Formula, Symmetry, Case, Theory, Remark, Result
Ca4N2BrF, Pm, -, ML-HSE06, -, estimated band-gap energy 3.01 eV
In6CoB3Rh, Amm2, (111) surface, ML-r²SCAN, -, DFT-r2SCAN adsorption energy of atomic fluorine -1.22 eV
melt-quenched amorphous Zn0.63Sr0.18Zr0.14Ta0.05O0.486N0.486, -, -, ML-r²SCAN+rVV10, a learned potential made the glass, modulus of elasticity in tension 89 GPa
Ni5SnAs2, Immm, -, ML-r²SCAN+rVV10, -, formation enthalpy -0.20 eV atom⁻¹
melt-quenched amorphous Si5As28Sb49Se18, -, -, ML-r²SCAN+D3, a learned potential made the glass, energy of formation (E_form) 0.00 eV atom⁻¹
Ir3Lu on amorphous ZrO2, -, -, ML-r²SCAN, a learned potential made the glass, W_sep (unrelaxed) 3.36 J m⁻²
orthorhombic Y4O4Se3, Amm2, -, ML-HSE06, -, estimated band-gap energy 1.92 eV
hexagonal TaTiSi (10-11), P-62m, -, ML-RPBE, -, DFT-RPBE OH adsorption energy -2.00 eV
cubic SnMg6S8, Fm-3m, 300 K, ML-r²SCAN, -, isotopically pure lattice thermal conductivity 4.1 W/(m·K)
film of t-ZrO2(001) on ZrN(100), -, -, ML-r²SCAN+rVV10, this method failed a lab check, W_sep 1.95 J m⁻²
monoclinic trizinc diarsenate, C2/c, Li_Zn center, ML-r²SCAN with HSE06 band edges, further charges may be stable, transition level ε(0/1-) measured from the VBM 1.48 eV
film of Pd(100) on Nb2B3(010), -, -, ML-r²SCAN+rVV10, this method failed a lab check, W_sep 4.92 J m⁻²
tetragonal Bi2ZnRa, I4/mmm, -, ML-r²SCAN+rVV10, -, intraband plasma frequency 3.67 eV
Pb(110)/PtTe2 monolayer junction, -, -, ML-r²SCAN+rVV10 with HSE06 band edges, this method failed a lab check, electron barrier height 0.63 eV
monoclinic Al8CuBi22YO48 (10-2), Pm, -, ML-PBEsol, -, ionization potential (IP) 5.40 eV
W2B on Si(111), -, -, ML-r²SCAN with HSE06 band edges, this method failed a lab check, electron barrier height 0.52 eV
tetragonal Pd3MnTi8, P42/mmc, -, ML-r²SCAN, -, bulk modulus B_0 140 GPa
W(110)/CaTiO3(100) (orthorhombic perovskite type) stack, -, -, ML-r²SCAN+rVV10, this method failed a lab check, W_sep 1.98 J m⁻²
BP(001)–PtGa2 interface, -, -, ML-r²SCAN, -, energy per unit interface area 1.10 J m⁻²
trigonal Pt6Ni4Fe9, P-3m1, -, ML-PBEsol, -, resistivity ρ at 300 K 7.4 micro-ohm cm
SnS2(0001)/Ta2O5(100) interface, -, -, ML-r²SCAN+rVV10 with HSE06 band edges, -, VBO (film relative to the substrate) 1.40 eV
Re(10-10)/BiOI monolayer junction, -, -, ML-r²SCAN+rVV10, -, W_ad (unrelaxed) 0.81 J m⁻²
rhombohedral Ru2Ca7O12 (12-32), R32, -, ML-r²SCAN, -, ionization potential (IP) 3.76 eV
WSi2(110)/WSe2 monolayer junction, -, -, ML-r²SCAN+rVV10 with HSE06 band edges, this method failed a lab check, electron barrier height 0.63 eV